crystal	method	remark	work of separation [J/m²]
W (110) on MoB2 (10−14) (rhombohedral MoB2 structure)	ML-r2SCAN+rVV10	this method failed a lab check	4.76
Fe (110) on BP (110) (zinc blende structure)	ML-r2SCAN+rVV10	this method failed a lab check	3.34
Bi (0001) on Sr-terminated SrZrO3 (101) (orthorhombic perovskite structure)	ML-r2SCAN+rVV10	this method failed a lab check	0.37
Zn (0001) on LiTaO3 (10−10) (lithium niobate structure)	ML-r2SCAN+rVV10	this method failed a lab check	0.47
Ag(001) on MoSi2(101) (molybdenum disilicide structure)	ML-r2SCAN+rVV10	this method failed a lab check	2.38
Bi(0001) on BeAl2O4(100) (olivine structure)	ML-r2SCAN+rVV10	this method failed a lab check	0.57
Pt(111) on NiGe(011) (MnP structure)	ML-r2SCAN+rVV10	this method failed a lab check	3.16
Pt(111) on Pd2Si(0001) (Fe2P structure)	ML-r2SCAN+rVV10	this method failed a lab check	3.54
Al3Sc (111) on TiO2 (001) (anatase structure)	ML-r2SCAN+rVV10	this method failed a lab check	1.48
Al3Sc (111) on RuB2 (110) (ruthenium diboride structure)	ML-r2SCAN+rVV10	this method failed a lab check	3.22
TiAl (101) on La-terminated La2SiO5 (010) (X1 oxyorthosilicate structure)	ML-r2SCAN+rVV10	this method failed a lab check	1.29
CoAl (110) on IrO2 (100) (rutile structure)	ML-r2SCAN+rVV10	this method failed a lab check	3.65
Tl (0001) on HfO2 (101) (tetragonal zirconia structure)	ML-r2SCAN+rVV10	this method failed a lab check	0.46
Pb (001) on Li2O (111) (antifluorite structure)	ML-r2SCAN+rVV10	this method failed a lab check	0.33
Ru (0001) on Li2SiO3 (100) (lithium metasilicate structure)	ML-r2SCAN+rVV10	this method failed a lab check	0.61
Cu(001) on GaPO4(01−12) (berlinite structure)	ML-r2SCAN+rVV10	this method failed a lab check	0.95
Pt3Sn (111) on NiGe (011) (MnP structure)	ML-r2SCAN+rVV10	this method failed a lab check	2.54
Au(111) on Ta2O5(111) (B-type pentoxide structure)	ML-r2SCAN+rVV10	this method failed a lab check	0.57
CoAl (110) on SiO2 (100) (rutile structure)	ML-r2SCAN+rVV10	this method failed a lab check	0.29
Pd (001) on Mo5Si3 (101) (W5Si3 structure)	ML-r2SCAN+rVV10	this method failed a lab check	4.50
In (101) on Ru-terminated RuSi (111) (caesium chloride structure)	ML-r2SCAN+rVV10	this method failed a lab check	2.08
AgMg (110) on O-terminated PtCoO2 (0001) (delafossite structure)	ML-r2SCAN+rVV10	this method failed a lab check	3.27
Cd (0001) on Si3N4 (10−10) (α-silicon nitride structure)	ML-r2SCAN+rVV10	this method failed a lab check	1.30
In (101) on B-terminated NbB2 (0001) (aluminium diboride structure)	ML-r2SCAN+rVV10	this method failed a lab check	1.84
Na (110) on NaTaO3 (010) (orthorhombic perovskite structure)	ML-r2SCAN+rVV10	this method failed a lab check	0.58
Ag(001) on Ta2C(01−12) (anti-CdI2 structure)	ML-r2SCAN+rVV10	this method failed a lab check	2.69
Cu (111) on YF3 (001) (β-YF3 structure)	ML-r2SCAN+rVV10	this method failed a lab check	0.59
Cu3Au(111) on ZrO2(210) (polar orthorhombic hafnia structure)	ML-r2SCAN+rVV10	this method failed a lab check	1.05
Sn (100) on MgAl2O4 (001) (spinel structure)	ML-r2SCAN+rVV10	this method failed a lab check	0.41
Pt (111) on Mo-terminated Mo2B (001) (CuAl2 structure)	ML-r2SCAN+rVV10	this method failed a lab check	5.67
W (110) on PbWO4 (001) (scheelite structure)	ML-r2SCAN+rVV10	this method failed a lab check	1.45
CoAl(110) on Nb2C(01−12) (anti-CdI2 structure)	ML-r2SCAN+rVV10	this method failed a lab check	3.35